Machine-learning estimates, not calculations

## ZrO2 in P21/c, Ca migration by the vacancy mechanism, monoclinic, on Zr's site, paired with a vacancy of Zr, charge -6
ML-HSE results
migration barrier: 2.52 eV